# A fitted model's guesses for possibly hypothetical materials (not simulated directly)

[ML-r2SCAN] Sr₄Mg₂₈Al₅In₁₅ intermetallic (C2, no. 5): ΔEf with SOC = -0.21 eV per atom
[ML-r2SCAN] Hf₃TiCo₂Ge₄Pt₆ (I4̄, no. 82): lowest plasmon energy ħω_pl = 17.0 eV
[ML-r²SCAN shifted to the HSE06 gap] scandium gallium sulfide (ScGa₃S₆) (P3₁, no. 144): optical anisotropy Δn (589 nm) = 0.068
[ML-r2SCAN] Ba₃La₂Mg₃Sc₃F₂₇ (Cmcm, no. 63): electronic band gap at the r2SCAN level without SOC = 6.93 eV